Calculated results with some random noise added

| compound | case | method | remark | (+/-) CTL above the VBM [eV] |
|---|---|---|---|---|
| alpha-quartz GeO$_{2}$ | defect pair of substitutional phosphorus on the germanium site and substitutional hafnium on the germanium site (PGe–HfGe) | approximate HSE06 | the host may rearrange around Hf_Ge–P_Ge(-1) | 5.4 |